Machine-learning estimates for possibly hypothetical materials (not first-principles results)

Calculations on Ba$_4$SrNi$_4$As$_9$ [I4/mmm, tetragonal] with ML-r2SCAN yield a plasma frequency of 3.0 eV. Calculations on YNiAl$_9$ [P6$_3$/mmc, hexagonal] with ML-r2SCAN yield a plasma frequency of 4.4 eV. With ML-r2SCAN, we obtain for Sr$_2$Au$_3$Al$_4$Si [P$\bar{4}$m2, tetragonal] a plasma frequency of 4.7 eV. Calculations on La5MgMn4 [P4/mmm] with ML-r2SCAN yield a plasma frequency of 2.7 eV. With ML-r2SCAN, we obtain for Hf3GeCo4 [Pm] a plasma frequency of 1.9 eV. With ML-r2SCAN, we obtain for ZrSi$_5$ [P1, triclinic] a plasma frequency of 2.7 eV. Calculations on HfCo2Cu [P422] with ML-r2SCAN, from the Fermi surface yield a mean plasma frequency of 2.8 eV. With ML-r2SCAN, we obtain for Y$_9$Sc$_8$In$_9$Ga$_{24}$ [Fmmm, orthorhombic] a plasma frequency of 2.7 eV. With ML-r2SCAN, we obtain for CrMn$_4$Co$_3$ [Fmmm, orthorhombic] a plasma frequency of 3.1 eV. Calculations on Ca$_4$GeSb [P4/mmm, tetragonal] with ML-r2SCAN yield a plasma frequency of 2.6 eV. With ML-r2SCAN, we obtain for Ba$_2$SrCaAgPd$_2$Se [P4mm, tetragonal] a plasma frequency of 2.7 eV. Calculations on Ti$_2$Mn$_3$Sr [I$\bar{4}$3m, cubic] with ML-r2SCAN yield a plasma frequency of 2.2 eV. Calculations on Sr$_2$Pd$_3$Zn$_5$ [Ibam, orthorhombic] with ML-r2SCAN yield a plasma frequency of 3.9 eV. With ML-r2SCAN, we obtain for SrMg$_3$Sn$_2$ [C2/m, monoclinic] a plasma frequency of 2.4 eV. With ML-r2SCAN, we obtain for SrMg$_7$Si$_8$Ni$_{14}$Ir$_2$ [P6$_3$/mmc, hexagonal] a plasma frequency of 3.0 eV. Calculations on Hf$_4$RhZn [P4/mmm, tetragonal] with ML-r2SCAN yield a plasma frequency of 3.7 eV. Calculations on Pt$_4$FeCo [P4/mmm, tetragonal] with ML-r2SCAN yield a plasma frequency of 6.7 eV. Calculations on CaZr$_2$Sc$_2$Ga$_{16}$Ir [P4/mmm, tetragonal] with ML-r2SCAN yield a plasma frequency of 4.9 eV. Calculations on ordered AgGa$_{0.5}$Al$_{0.5}$ [Fm$\bar{3}$m, cubic] with ML-r2SCAN yield a plasma frequency of 8.0 eV. Calculations on Cu$_2$EuTe$_2$Se [P$\bar{6}$, hexagonal] with ML-r2SCAN+rVV10 yield a plasma frequency of 2.3 eV. With ML-r2SCAN, we obtain for Y$_2$ScInN [P4/mmm, tetragonal] a plasma frequency of 3.0 eV. Calculations on Zr$_3$AgSnPd [P2/c, monoclinic] with ML-r2SCAN yield a plasma frequency of 2.8 eV. With ML-r2SCAN, we obtain for Cu3AuAl2 [I41/amd] a plasma frequency of 6.7 eV. Calculations on Ba$_4$CdSn$_3$As$_5$ [P$\bar{3}$m1, trigonal] with ML-r2SCAN+rVV10 yield a plasma frequency of 1.7 eV. With ML-r2SCAN, from the Fermi surface, we obtain for Ti$_2$NiAs [P2$_1$/m, monoclinic] a mean plasma frequency of 2.8 eV. Calculations on YMg8Cu4 [Pm] with ML-r2SCAN yield a plasma frequency of 4.3 eV. With ML-r2SCAN, we obtain for Ca$_2$RuAl$_3$ [P6$_3$/mmc, hexagonal] a plasma frequency of 3.2 eV. With ML-r2SCAN, we obtain for YMo$_2$B$_6$ [Immm, orthorhombic] a plasma frequency of 5.0 eV. With ML-r2SCAN, we obtain for SrTiRu$_2$ [P4/mmm, tetragonal] a plasma frequency of 5.2 eV. Calculations on Th$_2$Mn$_{12}$P$_7$ [P$\bar{6}$, hexagonal] with ML-r2SCAN yield a plasma frequency of 1.2 eV. Calculations on HfPd$_6$Zn$_5$ [Cmmm, orthorhombic] with ML-r2SCAN yield a plasma frequency of 4.6 eV. With ML-r2SCAN, we obtain for Mo$_8$Co$_2$C [Pmmm, orthorhombic] a plasma frequency of 2.9 eV.